Task: estimate the ML-r2SCAN result for SmZrNi4Ga2 [P-6m2].
Answer: elastic stiffness C44 42.7 GPa

Q: What does ML-r2SCAN give for YRh₂GaSr [P4/nmm]?
A: The elastic stiffness C44 is 21.6 GPa.

Q: What does ML-r2SCAN give for Ca₃Sn [Pm-3n]?
A: The elastic stiffness C44 is 26.3 GPa.

Q: What does ML-r2SCAN give for Ca₂Mg₇ [R-3m]?
A: The elastic stiffness C44 is 21.4 GPa.